Machine-learning estimates, not calculations

P4/mmm NbRu(101) on Pmmn Ag3Sn(001)
functional: ML-r2SCAN+rVV10
work of separation (WoS): 3.08 J/m²

fcc Th(111) with a cubic YbHg(111) overlayer
functional: ML-r2SCAN+rVV10
work of separation (WoS): 1.87 J/m²

Pm-3m YAg(111) on P63/mmc Al5C3N(0001)
functional: ML-r2SCAN+rVV10
remark: this method failed a lab check: work of separation
work of separation (WoS): 1.43 J/m²

tetragonal HgI₂(001) with a hexagonal TiB₂(10-12) overlayer
functional: ML-r2SCAN+rVV10
remark: this method failed a lab check: work of separation
work of separation (WoS): 1.8 J/m²